Estimates, from a fitted model

For each compound: ML-estimated modulus of elasticity [GPa]; ML-estimated volume per atom [Å³]; ML-estimated bulk modulus [GPa]; ML-estimated linear thermal expansion coefficient [10⁻⁶/K]
Zr2InN: 200, 17.10, 157, 8.8
SrFe2B2O7: 117, 11.21, 108, 8.2
Gd3RuGe2 [Pnma, no. 62]: 108, 22.7, 80, 10.9
Ta0.66V0.34C: 505, 10.49, 319, 7.5
Ti0.38Ta0.53Zr0.0009V0.0891C: 512, 10.70, 290, 7.3
NbFeN2: 324, 10.28, 241, 8.5
Te0.38V0.62C: 154, 13.10, 92, 9.5
SrTl2Rh: 58, 24.7, 52, 17.6
NaNbH6 [Fm-3m, no. 225]: 53, 9.51, 32.1, 26.0
Er2Ni2Ge: 110, 17.93, 101, 12.8
Cu3Si: 167, 11.92, 145, 17.2
Ho6Pb2O13: 180, 13.85, 153, 9.0
Zr4TiCSe4: 155, 18.43, 109, 11.0
Sn2.95Pb0.05N4: 249, 13.01, 167, 6.6
LaNiSeO: 99, 17.55, 84, 14.9
Hf3ScC2: 220, 16.21, 149, 6.5
Ge2Br2O: 22.1, 25.9, 14.6, 23.5
MoPd: 284, 14.87, 237, 8.2
KCu6: 80, 15.59, 76, 20.6
Rb2PtC6N6 [P-31m, no. 162]: 10.3, 22.0, 12.1, 25.4
Ti2V3O4N: 264, 10.09, 205, 10.0
Fe0.45Ni0.55: 194, 11.49, 174, 11.6
Cr2Co3: 257, 11.35, 200, 11.5
Ti4SnV4O: 189, 14.58, 161, 10.0
BaAgLa3S6: 78, 24.9, 61, 13.2
Fe3.74Ge0.26N0.95: 170, 10.86, 162, 10.0
V0.19Ta0.81C [Fm-3m, no. 225]: 503, 10.77, 330, 7.5
Yb0.667Tm0.667Lu0.667Si1.85Ge0.15O7: 197, 12.44, 155, 3.7
HfScTaNbC4 [Fm-3m, no. 225]: 455, 11.77, 251, 7.7
AlPb: 49.1, 25.0, 45.0, 18.3
Fe0.08Ni0.92: 224, 10.98, 191, 12.6
HfNbC2: 488, 11.67, 273, 7.6